V8AgAsP8Ru4 in P4mm by ML-r²SCAN => unscreened plasma energy of free electrons 2.52 eV
In5Ag2La in Immm by ML-r²SCAN => unscreened plasma energy of free electrons 4.43 eV
Ta2V2C3 in C2/m by ML-r²SCAN => unscreened plasma energy of free electrons 4.23 eV
Fe2Cu3InGe4 in P-4m2 by ML-r²SCAN => unscreened plasma energy of free electrons 3.31 eV
KZnTe2 in I-4m2 by ML-r2SCAN+rVV10 => unscreened plasma energy of free electrons 3.51 eV
SrPt2AlSi in P4/nmm by ML-r²SCAN => unscreened plasma energy of free electrons 4.90 eV
Ba4Pd in P3m1 by ML-r²SCAN => unscreened plasma energy of free electrons 1.67 eV
Pt9Fe2Zr in P6/mmm by ML-r²SCAN => unscreened plasma energy of free electrons 3.34 eV
Y2Ni4ZnGe3 in P-4m2 by ML-r²SCAN => unscreened plasma energy of free electrons 4.37 eV
IrPd12Pt12Cu7 in P4/mmm by ML-r²SCAN => unscreened plasma energy of free electrons 4.99 eV
AlGeCu2 in P4/mmm by ML-r²SCAN => unscreened plasma energy of free electrons 8.17 eV
Pd2Sn7Hf4Na3 in Fmmm by ML-r²SCAN => unscreened plasma energy of free electrons 2.62 eV